Wherever a method is named below, the value is a machine-learned estimate of what it would give, not a calculation or measurement. Some random noise has been added.

For the Mnᵢ–Niᵢ pair in CuAu-I ordered InGaAs₂ (P-4m2, chemically ordered alloy), the surrogate HSE06 pairing energy for neutral pair from neutral constituents (positive = bound) is 1.0 eV.
Next is substitutional phosphorus on the oxygen site neighboring an interstitial aluminum atom (P$_{\mathrm{O}}$–Al$_{\mathrm{i}}$) in InGaZnO$_4$ (P2/m, atomically ordered alloy), where surrogate HSE06 puts the pair binding energy (neutral defects, positive = bound) at 1.91 eV.
In the case of interstitial Nb next to interstitial W in C (Fd-3m), the binding energy (positive if they attract) (between neutral defects) from surrogate HSE06 is about 4.8 eV.
The predicted E_bind for neutral defects (energy released on pairing) for Cr on Sn's site next to P on O's site in rutile SnO2 (P42/mnm), using surrogate HSE06, is 1.4 eV.
Based on surrogate HSE06, the binding energy (neutral pair relative to its separate neutral parts, positive if bound) for a pair of adjacent defects in monolayer MoTe2 comprising one vanadium atom in place of a host Te atom and substitutional Ti on the Te site is estimated at about 0.99 eV.
Q: What is the surrogate HSE06 complex binding energy for neutral pair from neutral constituents (energy cost of separating the pair) for Be replacing Ga neighboring Be replacing In in indium gallium zinc oxide (P2/m, long-range-ordered alloy)? A: 0.74 eV.
